ML-r²SCAN+rVV10 predicts that Pm-3m NdCd(100) on P63/mmc InGaO3(11-20) (remark: this method failed a lab check) has a work of separation of 3.55 J/m². ML-r²SCAN with HSE06 band edges predicts that Zr₃Si₂ on AlN(0001) (remark: this method failed a lab check) has an electron barrier of 2.15 eV. ML-r2SCAN gives a Mg1 Os2(111) slab (#227) a work function of 3.43 eV. ML-r2SCAN gives K1 O4 Os1 Rb2 (#71) a formation energy of -1.50 eV/atom. ML-r²SCANh predicts that Rb3Ta3O6(BO3)2 (P-62m) has an electronic permittivity of 3.73. ML-r2SCAN gives Au16 Ge7 La4 Mg1 (#189) a formation energy of -0.51 eV/atom. ML-r2SCAN gives an Al2 Fe9 N4 V1 Zr2(011̄8) slab (#166) a work function of 3.94 eV. ML-r2SCAN gives Mn4CoNi3N8 (I4mm) a formation energy of -0.19 eV/atom. ML-r2SCAN gives amorphous Mg48As44Ta8 oxynitride with 31% N (remark: a learned potential made the glass) a formation energy of -1.96 eV/atom. ML-r²SCAN+rVV10 gives the Pm3̄m SrMg(100)/P6₃/mmc Hf₂S(0001) interface, lattice match 3 (remark: this method failed a lab check) a work of separation of 2.52 J/m². ML-HSE06+SOC gives the junction between In₀.₅₆₂₅Al₀.₄₃₇₅As₀.₂₅P₀.₇₅ and In₀.₂₅Al₀.₂₅Ga₀.₅As₀.₅Sb₀.₅, pseudomorphic on InP(001) (remark: this method failed a lab check) a hole barrier from the first layer into the second of -0.82 eV. ML-r2SCAN predicts that a C1 N4 Ti2(11̄0) slab (#1) has an adsorption energy of F by r2SCAN of -0.56 eV. ML-RPBE gives a P4 Sr3 Zn4(112) slab (#47) an adsorption energy of Cl by RPBE of -1.95 eV. ML-r²SCAN+rVV10 predicts that Bi1 Ge1 O3 (#148) has an electron effective mass of 0.54 m_e. ML-r²SCAN with HSE06 band edges predicts that Mo₂N on β-Ga₂O₃(100) (remark: this method failed a lab check) has an electron barrier of 0.45 eV. ML-r2SCAN gives amorphous SiO2/HfO2 with an oxide layer of 50% Li and 50% V (remark: a learned potential made the glass; this method failed a lab check; the HfO2 is largely crystalline) a threshold shift of -0.723 V.